Crystal; Symmetry; System; Functional; Remark; Result
La26.8Al6.6Zr5.4O61.1 glass; -; -; ML-DFT (r2SCAN); a learned potential made the glass; static relative permittivity εr 23.5
NiPt2Se4; Fd-3m; -; ML-DFT (r2SCAN); -; B0 99 GPa
Au3Ac2PaSe6; C2/m; -; ML-r2SCAN+rVV10; -; hole eff. mass 1.91 m_e
LuPaO4; P4/mmm; -; ML-DFT (r2SCAN); -; effective mass of electrons 1.93 m_e
strontium cerium hafnium oxide Sr4Ce3HfO12; R-3c; -; ML-hybrid DFT (HSE06); -; formation energy from the elements -3.30 eV atom⁻¹
Ca2PdPt intermetallic; R3m; paired Pt-on-Pd and Pd-on-Pt antisites, charge: 0; ML-r2SCAN+rVV10; -; swap energy ΔE_swap for two nearby atoms -0.02 eV
a-ZrO2/TaMo interface; -; -; ML-DFT (r2SCAN); a learned potential made the glass; work of separation with slabs frozen at the interface geometry 3.28 J m⁻²
amorphous Al0.5Er0.5O0.91N0.39 on monolayer WS2; -; -; ML-r2SCAN with hybrid band edges; "a learned potential made the glass; this method failed a lab check; 4f levels left out"; conduction band offset (Al0.5Er0.5O0.91N0.39 relative to WS2) 2.33 eV
calcium tin rhodium oxide CaSnRhO6; P312; -; ML-DFT (r2SCAN); -; effective mass of electrons 4.0 m_e
V3Pt on an InAlP2(001) substrate; -; -; ML-r2SCAN with HSE06 band edges; this method failed a lab check; electron barrier height 1.07 eV
Hf12Sc6Ni3PdAu2; P21/c; -; ML-DFT (r2SCAN); -; estimated bandgap energy 0.00 eV
Ag8Ge4OSe4S7(011); P1; -; ML-DFT (r2SCAN); -; valence band maximum below the vacuum level 5.72 eV
monoclinic zirconia(11-1)/cadmium tin phosphide (100); -; -; ML-r2SCAN+rVV10 with HSE06 band edges; -; valence band lineup (ZrO2 measured from CdSnP2) -2.93 eV
zirconium trisulfide (001)/lithium phosphide (10-10); -; -; ML-r2SCAN+rVV10 with HSE06 band edges; -; valence band lineup (ZrS3 measured from Li3P) -1.37 eV
Pt(001) on BeO(11−20) (wurtzite structure); -; -; ML-r2SCAN+rVV10 with HSE06 band edges; -; electron barrier height 5.88 eV
radium ruthenium oxide Ra5Ru2O12; C2/m; -; ML-DFT (r2SCAN); without LO-TO splitting; maximum zone-center phonon frequency (no LO-TO splitting) 739 cm⁻¹
CaC; Immm; Ca migration by the vacancy mechanism, path: the easiest; ML-r2SCAN on a learned potential's paths; -; activation energy for migration 0.67 eV
amorphous N78B22 oxide; -; -; ML-DFT (r2SCAN); a learned potential made the glass; static relative permittivity εr 6.55
Mn; Im-3m; barium dissolved at low concentration; ML-DFT (r2SCAN); -; solution energy relative to the elemental solute 4.47 eV
a-AlTaO4/molybdenum ditelluride monolayer interface; -; -; ML-r2SCAN with hybrid band edges; "a learned potential made the glass; this method failed a lab check"; conduction band offset (AlTaO4 relative to MoTe2) 0.94 eV
strontium copper germanide Sr2Cu2Ge; C2/c; -; ML-r2SCAN+rVV10; -; B0 49.3 GPa
Ce3Mg5BiSbN5; P63/mmc; -; ML-DFT (r2SCAN); -; electron-phonon resistivity at 300 K 62 μΩ·cm
CuRuO3; R-3; -; ML-r2SCANh; -; total (electronic + ionic) dielectric constant 19.3
Fe5O7Mg3; Pmn21; -; ML-r2SCAN+U; -; hole eff. mass 14.8 m_e